Surrogate-model predictions

| Crystal | Symmetry | System | Theory | Remark | Result |
|---|---|---|---|---|---|
| corundum Al2O3 | R-3c, no. 167 | migration of the Cl(O)–v(O) pair, q = -1 | ML-DFT-HSE06 | - | migration barrier 5.28 eV |
| zinc-blende InP | F-43m | Cd on In's site next to F on P's site | estimated DFT-HSE06 | shallow levels aren't counted | transition level (+1/-1) above E_v 1.31 eV |
| 4H-SiC | - | arsenic–nitrogen defect pair (As(Si)–N(Si)) | ML-DFT-HSE06 | - | binding energy (energy released on pairing) for As(Si)^{+1} + N(Si)^{0} -> (As(Si)-N(Si))^{+1} 0.25 eV |
| Si | - | palladium–palladium defect pair (Pd(Si)–Pd(Si)) | estimated DFT-HSE06 | - | binding energy (energy released on pairing) for Pd(Si)^{-1} + Pd(Si)^{-1} -> (Pd(Si)-Pd(Si))^{-2} 1.04 eV |
| β-Ga2O3 | - | iron–cobalt defect pair (Fe(Ga)–Co(i)) | ML-estimated DFT-HSE06 | - | binding energy (energy released on pairing) for Fe(Ga)^{0} + Co(i)^{+2} -> (Fe(Ga)-Co(i))^{+2} 0.11 eV |
| bixbyite In2O3 | Ia-3 | Si on In's site next to interstitial C | ML-DFT-HSE06 | - | binding energy (energy released on pairing) for neutral defects 1.61 eV |
| InGaZnO4 | P2/m, no. 10 | beryllium–gallium defect pair (Be(Ga)–Ga(O)), alloy with ordered site occupancy | surrogate DFT-HSE06 | - | binding energy (energy released on pairing) for Be(Ga)^{-1} + Ga(O)^{+3} -> (Be(Ga)-Ga(O))^{+2} 2.7 eV |
| ZrSiO4 | I4_1/amd, no. 141 | niobium–oxygen defect pair (Nb(Si)–O(i)) | ML-estimated DFT-HSE06 | - | binding energy (energy released on pairing) for Nb(Si)^{+1} + O(i)^{0} -> (Nb(Si)-O(i))^{+1} 0.35 eV |